Crystal; Symmetry; Method; Bare plasma frequency ωpl [eV]
Y2Cu2S3; R-3m; ML-r²SCAN; 3.38
Al2B5; I-4; ML-r²SCAN; 3.59